ML estimates for possibly hypothetical materials (not first-principles results)

ML-r2SCAN with HSE06 band edges run on ZnBa2N2 in I4/mmm, Ni incorporated on the Zn sublattice (remark: further charges may be stable) finished: transition level ε(0/−) measured down from the CBM = 0.35 eV
ML-r2SCAN with HSE06 band edges run on Bi2Si3O9 in P63/m, Cu incorporated on the O sublattice (remark: further charges may be stable) finished: transition level ε(0/−) measured down from the CBM = 1.45 eV